Estimates, from a fitted model

# ML-estimated band gap [electronvolts]; ML-estimated Debye temperature [K]; ML-estimated hardness [GPa]
Ba2Mn6In2O11: 2.29 390 6.2
MnNdBS$_4$: 2.32 306 3.3
PdNa$_2$I$_6$: 1.22 109 0.60
In$_4$CdGd$_2$P$_4$S$_4$: 1.56 245 3.5
Ba$_2$As$_{1.5}$Sb$_{0.5}$S$_5$: 1.97 216 1.2
GaAs0.99O0.01: 1.33 338 6.8
TbScFe$_2$O$_6$: 1.82 531 9
Na3B6Cl0.9I0.1O10: 6.39 528 4.4